Compound & Functional & Unrelaxed separation energy per unit area [J m-2] \\
\hline
monolayer PdSe2 on CoSi2(111) & ML-r²SCAN+rVV10 & 2.07 \\